Task: estimate the ML-r2SCAN result for BOS(1-10) surface (space group P1, #1).
Answer: surface energy 0.16 J/m²

Q: What does ML-r2SCAN give for Ba4Rh3NbO12 (space group R-3m, #166)?
A: The ΔHf is -2.29 eV atom⁻¹.

Task: estimate the ML-r2SCAN result for Ba3Lu on amorphous ZrO2 (remark: a learned potential made the glass).
Answer: rigid work of separation 3.33 J/m²

Q: What does ML-r2SCAN give for IrSF (space group Pnma)?
A: The εs is 11.4.